Properties predicted by machine learning for possibly hypothetical materials (not first-principles results).

- film of Cu(001) on Sr-terminated orthorhombic perovskite-type SrSnO₃(010): ML-r2SCAN+rVV10 with HSE06 band edges Ec − EF at the interface 0.47 eV
- film of Cu(111) on cubic perovskite-type KTaO₃(110): ML-r2SCAN+rVV10 with HSE06 band edges Ec − EF at the interface -0.35 eV
- film of Zn(0001) on rock salt-type KBr(110): ML-r2SCAN+rVV10 with HSE06 band edges Ec − EF at the interface 2.50 eV
- film of Ni(111) on rock salt-type NaCl(001): ML-r2SCAN+rVV10 with HSE06 band edges Ec − EF at the interface 2.73 eV
- film of Ni(111) on molybdite-type MoO₃(100): ML-r2SCAN+rVV10 with HSE06 band edges Ec − EF at the interface 0.36 eV
- film of Co(0001) on olivine-type BeAl₂O₄(101): ML-r2SCAN+rVV10 with HSE06 band edges Ec − EF at the interface 4.60 eV
- film of Ce(001) on zabuyelite-type Li₂CO₃(001): ML-r2SCAN+rVV10 with HSE06 band edges Ec − EF at the interface 1.85 eV
- In(101) on YAlO3(100) (orthorhombic perovskite structure): ML-r2SCAN+rVV10 with HSE06 band edges Ec − EF at the interface 2.94 eV
- film of Ce(001) on Mg-terminated cubic perovskite-type KMgF₃(001): ML-r2SCAN+rVV10 with HSE06 band edges Ec − EF at the interface 2.60 eV
- film of In(101) on wolframite-type ZnWO₄(010): ML-r2SCAN+rVV10 with HSE06 band edges Ec − EF at the interface 0.43 eV
- film of Pd(001) on scheelite-type CaWO₄(001): ML-r2SCAN+rVV10 with HSE06 band edges Ec − EF at the interface 1.73 eV
- film of Ru(0001) on β-YF3-type YF₃(010): ML-r2SCAN+rVV10 with HSE06 band edges Ec − EF at the interface 3.81 eV
- film of Sn(100) on rhombohedral trifluoride-type AlF₃(10−10): ML-r2SCAN+rVV10 with HSE06 band edges Ec − EF at the interface 1.94 eV
- Ag(111) on SrO-ended SrTiO3(001) (cubic perovskite structure): ML-r2SCAN+rVV10 with HSE06 band edges Ec − EF at the interface 1.64 eV
- film of Fe(110) on monoclinic tungsten trioxide-type WO₃(−101): ML-r2SCAN+rVV10 with HSE06 band edges Ec − EF at the interface -0.06 eV
- film of Au(001) on rutile-type ZnF₂(100): ML-r2SCAN+rVV10 with HSE06 band edges Ec − EF at the interface 1.15 eV